Predictions of a model fitted to DFT (not calculations).

In0.125Al0.8125Ga0.0625Sb/Al0.75Ga0.25Sb on InAs(001) by ML-HSE06 with spin–orbit coupling (remark: this method failed a lab check) → hole barrier from the first layer into the second 0.02 eV
orthorhombic Ca2MgP2 (Cmc21) by ML-DFT-r2SCAN → electron effective mass 0.44 electron masses